crystal  space group  case  method  ionization potential [eV]
CaGa2P2  P6_3/mmc  (11-20) surface plane, from the bulk band edges  ML-DFT-r2SCAN  3.4